Machine-learning estimates, not calculations

Within estimated r2SCAN+rVV10, the orthorhombic Pd7Se4(010)/cubic Ir(111) interface is found to have a work of separation W_sep of 2.77 J/m^2.